Estimated by a model fitted to DFT

tetragonal SrGa$_{4}$(103)/rhombohedral CdCN$_{2}$(01-12) by ML-predicted r²SCAN+rVV10 (remark: this method failed a lab check: work of separation) → interfacial work of separation 0.69 J m⁻²
cubic VRh$_{3}$(100)/tetragonal Ba$_{3}$SiO$_{5}$(001) by ML-predicted r²SCAN+rVV10 (remark: this method failed a lab check: work of separation) → interfacial work of separation 1.59 J m⁻²